monoclinic Hg₃TeSe₂ (Cc) was studied in ML-DFT (r2SCAN), where its Drude plasma frequency equals 0.4 eV. Within ML-r2SCAN, from the Fermi surface, rock-salt PrAs is found to have a mean plasma energy ħω_p of 1.5 eV. triclinic MgAl₂Rh₆ (P1) was studied in ML-DFT (r2SCAN), where its r2SCAN plasma frequency equals 2.8 eV. orthorhombic Hf₃ZrV₆Pd₁₀ (Cmmm) was studied in ML-DFT (r2SCAN), where its Drude plasma frequency equals 2.6 eV. tetragonal Ba₈Ca₁₂Mg₄AlV (I4/mmm) was studied in ML-DFT (r2SCAN), where its Drude plasma frequency equals 1.4 eV. Within ML-DFT (r2SCAN), ThRh3Au2 (P-3m1) is found to have a r2SCAN plasma frequency of 3.5 eV. Within ML-DFT (r2SCAN), orthorhombic BaNiAu₁₁ (Ibam) is found to have a Drude plasma frequency of 4.0 eV. Ba2ScSn9PdRh (R-3) was studied in ML-DFT (r2SCAN), where its Drude plasma frequency equals 2.9 eV. Within ML-r2SCAN, from the Fermi surface, hexagonal MnNiIn (P6₃/mmc) is found to have a mean plasma energy ħω_p of 5.9 eV. Within ML-DFT (r2SCAN), trigonal Y₄Co₃ (P3̄) is found to have a r2SCAN plasma frequency of 1.4 eV. Within ML-r2SCAN+rVV10, Ba6Sr2Pd (Fm-3m) is found to have a Drude plasma frequency of 1.9 eV. monoclinic V₄Rh₃Co₂ (C2/m) was studied in ML-DFT (r2SCAN), where its Drude plasma frequency equals 2.7 eV. tetragonal Pd₂FeInC (P4/mmm) was studied in ML-DFT (r2SCAN), where its Drude plasma frequency equals 3.0 eV. Within ML-DFT (r2SCAN), tetragonal YSc₁₇Al₉Pt₃ (P4mm) is found to have a Drude plasma frequency of 1.9 eV. Within ML-DFT (r2SCAN), tetragonal Sc₅Ru₄Pt (P4/mmm) is found to have a Drude plasma frequency of 6.0 eV. Within ML-DFT (r2SCAN), CoAu2Sn4 (C2/m) is found to have a Drude plasma frequency of 4.8 eV. ScNbFe2 (P4/mmm) was studied in ML-DFT (r2SCAN), where its Drude plasma frequency equals 3.7 eV. tetragonal RhAu₃ (I4/mmm) was studied in ML-r2SCAN, from the Fermi surface, where its mean plasma energy ħω_p equals 4.8 eV. Within ML-DFT (r2SCAN), orthorhombic Mg₃ZrAg₄Bi₄ (Pmc2₁) is found to have a Drude plasma frequency of 2.2 eV. Within an ML model of the bands' velocities (r2SCAN, with PBEsol's spin-orbit correction), hexagonal Ta₆ZnAu (P6̄2m) is found to have a r2SCAN plasma frequency of 3.5 eV. ScTi6V5C7 (Pm-3m) was studied in ML-DFT (r2SCAN), where its Drude plasma frequency equals 2.3 eV. Within ML-r2SCAN, from the Fermi surface, hexagonal Li₂V₃Ge₃ (P6₃/mcm) is found to have a mean plasma energy ħω_p of 1.2 eV. Within ML-DFT (r2SCAN), tetragonal FeRuIr₂ (P4/mmm) is found to have a Drude plasma frequency of 4.9 eV. monoclinic Y₂NbC₂ (C2/c) was studied in ML-DFT (r2SCAN), where its Drude plasma frequency equals 2.5 eV. Within ML-DFT (r2SCAN), tetragonal Ca₂PdGa₁₀ (I4/mmm) is found to have a Drude plasma frequency of 4.7 eV. trigonal SiGeRu₂W₁₆ (P3̄m1) was studied in ML-DFT (r2SCAN), where its Drude plasma frequency equals 3.9 eV. Within ML-r2SCAN+rVV10, tetragonal LaTi₃Ni (I4mm) is found to have a Drude plasma frequency of 3.0 eV. Mo5NiP2 (C2) was studied in ML-r2SCAN+rVV10, where its Drude plasma frequency equals 2.6 eV. orthorhombic Fe₃Ni₃Pt₁₀ (Imm2) was studied in ML-DFT (r2SCAN), where its Drude plasma frequency equals 4.3 eV. Within ML-r2SCAN+rVV10, orthorhombic La₂MgAlO₅ (Cmc2₁) is found to have a Drude plasma frequency of 2.0 eV. cubic YScMgIn (F4̄3m) was studied in ML-DFT (r2SCAN), where its Drude plasma frequency equals 2.8 eV. Within ML-DFT (r2SCAN), orthorhombic LaY₂Sc₂Zn (Amm2) is found to have a Drude plasma frequency of 1.9 eV.